Machine-learning estimates for known or invented materials.

Compound	Method	Remark	Work of separation [J/m²]
In (101) bonded to Mg-ended KMgF₃ (001)	ML-r²SCAN+rVV10	this method failed a lab check	0.33
TiN (001) bonded to HfSiO₄ (101)	ML-r²SCAN+rVV10	this method failed a lab check	1.28
Ru (0001) bonded to YAlO₃ (010)	ML-r²SCAN+rVV10	this method failed a lab check	2.20
Ru (0001) bonded to Nb₂C (01−12)	ML-r²SCAN+rVV10	this method failed a lab check	4.25
Ti (0001) bonded to W₂C (111)	ML-r²SCAN+rVV10	this method failed a lab check	4.93
CuZn (110) bonded to BiOCl (001)	ML-r²SCAN+rVV10	this method failed a lab check	0.34
Ag (111) bonded to Pt₂Si (112)	ML-r²SCAN+rVV10	this method failed a lab check	2.43
Os (0001) bonded to TiSi-ended Ti₅Si₃ (0001)	ML-r²SCAN+rVV10	this method failed a lab check	4.66
W (110) bonded to WSi₂ (001)	ML-r²SCAN+rVV10	this method failed a lab check	4.87
Cd (0001) bonded to S-ended Ti₂SC (0001)	ML-r²SCAN+rVV10	this method failed a lab check	1.11
Nb (110) bonded to RuSi (110)	ML-r²SCAN+rVV10	this method failed a lab check	4.43
Pb(001) on MgTiO3(10−14) (ilmenite structure)	ML-r²SCAN+rVV10	this method failed a lab check	0.40